ML-r2SCAN+rVV10 gives ThSrSb (P4/nmm) a bulk modulus of 47.5 GPa.

ML-r2SCAN with HSE06's shift gives glassy Zn–W–Ge–O (17.6 at.% Zn, 13.8 at.% W, 3.1 at.% Ge and 65.4 at.% O) (remark: a learned potential made the glass; this method failed a lab check) a predicted Tauc gap of 4.18 eV.

ML-RPBE gives GaZr4C3 (0001) (P6_3/mmc) an adsorption energy of O by RPBE of -3.14 eV.

ML-r2SCAN meta-GGA gives glassy Si–Al–Ti–O–N (20.2 at.% Si, 11.2 at.% Al, 4.7 at.% Ti, 58.8 at.% O and 5.1 at.% N) (remark: a learned potential made the glass) a formation energy of -2.82 eV/atom.

ML-r2SCAN meta-GGA predicts that non-crystalline WHfB (atomic ratio W:Hf:B = 65:13:22) (remark: a learned potential made the glass) has a formation energy of 0.10 eV/atom.

ML-r2SCAN meta-GGA predicts that In2PtRu2Hf (P4/mmm) has a plasma frequency of 3.80 eV.

ML-r2SCAN+rVV10 gives Au2BaGeS4 (C222_1) a static dielectric constant of 11.6.

ML-r2SCAN meta-GGA gives Rh4MoSi4 (I4/mmm) a formation energy of -0.66 eV per atom.

ML-r2SCAN+rVV10 with HSE06 band edges gives I4/mcm Ba3SiO5(112) on P-3m1 AgScSe2(10-14) a valence offset (film less substrate) of -0.86 eV.

ML-r2SCAN+rVV10 predicts that a tetragonal MgF2 (100)/cubic SrF2 (111) junction, coincidence cell 2 (remark: this method failed a lab check) has a work of separation of 0.75 J/m².

ML-GW (G₀W₀@r2SCAN) predicts that ordered Mg0.5Zn0.25Hg0.25Te (P1) has a predicted band gap of 2.45 eV.

ML-r2SCAN meta-GGA gives a dilute Ge impurity in bcc Mo a heat of solution from its element of -0.04 eV.